# Machine-learning estimates (not first-principles results)

| Formula | Symmetry | Method | Remark | Result |
|---|---|---|---|---|
| In2Te2AsPO6 | Cmc21 | ML-r²SCAN+rVV10 | - | estimated electronic band gap 1.49 eV |
| Mn3Ta electrode on SiO2 | - | ML-r2SCAN | a learned potential made the glass | work of separation W_sep without relaxation 1.92 J/m² |